Estimates from a network trained on simulations for known or invented materials (not simulated directly):

With ML-HSE06, we obtain for Y16Cu3AgTe4 in I4/mmm an estimated E_g of 0.00 eV.
With ML-r2SCAN+U, we obtain for CoCr4H2O13Sc3 in No. 2 an E_f of -2.55 eV per atom.
With ML-r2SCAN, we obtain for La8PdAu4 in C2/m a bulk modulus of 42.5 GPa.
Calculations on the interface of β-(AlxGa1−x)2O3 (x = 0.375) with β-(AlxGa1−x)2O3 (x = 0.75) (substrate: β-Al0.5Ga1.5O3(010)) with an ML model of a dielectric-dependent hybrid+SOC (remark: this method failed a lab check) yield a conduction band offset (β-Al1.5Ga0.5O3 relative to β-Al0.75Ga1.25O3) of 0.72 eV.